Machine-learning estimates, not calculations

Formula  Method  Remark  Result
film of P6̄2m CaAgAs(101̄0) on Pmn2₁ Ag₃PS₄(100)  estimated r2SCAN+rVV10  -  interface separation energy 1.41 J/m2
Pt3Sn(111) on C(111) (diamond structure)  estimated r2SCAN+rVV10  this method failed its lab check  work of interfacial separation per unit area 1.41 J/m2